Approximate values: calculated results with some random noise added.

Estimated valence band offset Ev(CdZnTe₂) − Ev(SrCuAs) for the CdZnTe₂ (100) (P4̄m2) [zincblende (110)]/SrCuAs (101̄0) (P6₃/mmc) heterointerface (approximate r²SCAN+rVV10 with HSE06 band edges): -2.06 eV.
Approximate r²SCAN+rVV10 with HSE06 band edges puts the valence band offset Ev(Ba₄Ta₂O₉) − Ev(Mg₂SiO₄) for the Ba₄Ta₂O₉ (101̄2) (P6₃/m)/Mg₂SiO₄ (100) (Pnma) heterointerface at 0.86 eV.
The approximate DFT-r2SCAN result for the E_seg (relative to bulk GaAs) of substitutional C on the As site at the Al₀.₂₅Ga₀.₇₅As/GaAs(001) interface (at a coverage of 1.56 × 10¹⁴ atoms cm⁻²) is about -0.10 eV.
Note on N_O–V_Al in θ-Al₂O₃ (remark: N_O–v_Al(-3) may not be converged; N_O–v_Al(-4) may not be converged; N_O–v_Al can rearrange into a lower defect): ε(3−/4−) − Ev with approximate DFT-r2SCAN is 3.05 eV.
Entry for Cl_O–Sn_Ga in monoclinic Ga₂O₃: approximate DFT-HSE06 pair binding energy for neutral defects (energy cost of separating the pair) = about -0.60 eV.
According to approximate DFT-HSE06, the pair binding energy for (F_O–Sc_Hf)′′ from F_O′ + Sc_Hf′ (energy cost of separating the pair) for F_O–Sc_Hf in ordered Hf₀.₅Zr₀.₅O₂ (Pc, No. 7, ordered alloy) equals about 0.24 eV.
Property: pair binding energy for neutral defects (energy cost of separating the pair); system: F_O–N_O in theta-Al₂O₃; approximate DFT-HSE06 value: about 4.15 eV.
If approximate DFT-r2SCAN is used for Zn_Ga–V_N in wurtzite GaN, the resulting minimum energy found with respect to the nearest pair for charge +2 and defect–defect distance 4.54 Å is 1.2 eV.
The approximate DFT-r2SCAN activation energy of diffusion for vacancy-assisted diffusion of substitutional Ru on Mo sites in bcc Mo is 4.4 eV.
The value we adopt for the approximate DFT-r2SCAN E_seg (relative to bulk Si₀.₇₅Ge₀.₂₅) of Tl in place of Ge or Si at the interface of Si0.75Ge0.25 on Si(001) (1.69×10¹⁴ per cm²) (remark: the alloy is an ordered stand-in) is 0.1 eV.
